Estimated by a model fitted to DFT

formula; theory; remark; work of separation [J/m²]
SrHg (110)/SnS (100) junction; ML-predicted r2SCAN+rVV10; this method failed a lab check: work of separation; 0.91
Ga2AsP (100) [zincblende (110)]/Ca3SnO (110) junction; ML-predicted r2SCAN+rVV10; -; 1.26
La (111) deposited on MgTiO3 (10−14); ML-predicted r2SCAN+rVV10; this method failed a lab check: a work of adhesion's change between two substrates; 1.5
hexagonal C (0001)/Pd13Te3 (100) junction; ML-predicted r2SCAN+rVV10; -; 0.72
Li3Sb (110)/Sr4P2O (001) junction; ML-predicted r2SCAN+rVV10; -; 0.71
V (110) deposited on Ta-terminated tungsten carbide-structured TaN (0001); ML-predicted r2SCAN+rVV10; this method has passed no lab check, and failed one on pairs that react; 5.71
Nb5Se4 (100)/RbCaF3 (100) junction; ML-predicted r2SCAN+rVV10; this method failed a lab check: work of separation; 0.22
Ni2Ge (101)/Ir4Si5 (001) junction; ML-predicted r2SCAN+rVV10; -; 3.62
P-3m1 SrZn2As2(0001) on P63/mmc BaAgSb(0001); ML-predicted r2SCAN+rVV10; -; 0.56
NbPd3 (112)/Bi2O2Se (112) junction; ML-predicted r2SCAN+rVV10; this method failed a lab check: work of separation; 1.89
Fm-3m Ag(111) on C2/c Nb2O5(100); ML-predicted r2SCAN+rVV10; this method failed a lab check: work of separation; 0.75
Pm-3m TmMg(110) on Pnnm NiSb2(010); ML-predicted r2SCAN+rVV10; -; 2.63
Pt (111)/IrGe4 (10-10) junction; ML-predicted r2SCAN+rVV10; -; 3.35
P63/mcm Ti5Si3(0001) on R-3m Bi2Se3(0001); ML-predicted r2SCAN+rVV10; this method failed a lab check: work of separation; 2.55
NiMnSb (100)/BaSe (100) junction; ML-predicted r2SCAN+rVV10; this method failed a lab check: work of separation; 1.04
MoC (10-10)/BaSrTi2O6 (110) [perovskite (100)] junction; ML-predicted r2SCAN+rVV10; this method failed a lab check: work of separation; 1.33
CoAl (110)/tetragonal BaTiO3 (110) junction; ML-predicted r2SCAN+rVV10; this method failed a lab check: work of separation; 1.28
Na (111)/Ti2Se (010) junction; ML-predicted r2SCAN+rVV10; -; 1
P-6m2 WC(11-20) on Pm-3m HfIr3(111); ML-predicted r2SCAN+rVV10; -; 5.84
P-1 HfZrO4(001) [baddeleyite (001)] on P-421m AgYTe2(001); ML-predicted r2SCAN+rVV10; -; 0.97
I4/mcm Ta2Ni(110) on P42/nmc ZrO2(100); ML-predicted r2SCAN+rVV10; this method failed a lab check: work of separation; 2.6
Hf3Te2 (001)/HfC (100) junction; ML-predicted r2SCAN+rVV10; -; 0.57
P-3m1 TiSe2(0001) on R3m RbIO3(11-20); ML-predicted r2SCAN+rVV10; this method failed a lab check: work of separation; 0.25
ThTe (111)/CuAl2 (110) junction; ML-predicted r2SCAN+rVV10; -; 2.18